BaAl4Te7 [No. 31] by ML-r2SCAN+rVV10 -> mh* 1.1 mₑ
Li4Sr2CaSi2N6 [No. 12], (101) facet by ML-r²SCAN -> surface formation energy 0.9 J/m2
Mn2Pd6B [Fm-3m] by ML-r²SCAN -> E_form -0.4 eV per atom
Gd11ScAl20O48 [No. 14] by ML-r²SCAN (remark: without LO-TO splitting) -> highest optical phonon frequency at Γ 846 cm⁻¹
Si5P2N2O4 [No. 31] by ML-HSE06 -> predicted band gap 4.6 eV
a-SiTeS (atomic ratio Si:Te:S = 26:65:9) by ML-r2SCAN+D3 (remark: a learned potential made the glass) -> formation energy per atom -0.1 eV per atom
S10H8Br2N2Pd [No. 15] by ML-r2SCAN+rVV10 -> CBM effective mass 2.4 mₑ
Zn(0001) on B-ended HfB2(0001) (aluminium diboride structure) by ML-r2SCAN+rVV10 (remark: this method failed a lab check) -> ideal work of separation (W_sep) 2.4 J/m2